A fitted model's guesses for materials that may not exist

Calculations on neutral $\mathrm{V_{Os}}$ in Nb$_{2}$OsB$_{2}$ (P4/mnc, No. 128) (Os-rich regime) with ML-r2SCAN meta-GGA yield a formation energy of 1.7 eV.